Values estimated by a neural network for real and hypothetical materials (not first-principles results).

With ML-DFT-r2SCAN, we obtain for Zr3Tl on amorphous SiO2 (remark: a learned potential made the glass) a unrelaxed work of separation of 1.2 J/m². Calculations on Pm-3m Pd3Sn(110) on F-43m AlP(110) with ML-r2SCAN+rVV10 with HSE06 band edges (remark: this method failed a lab check) yield an electron barrier of 0.9 eV.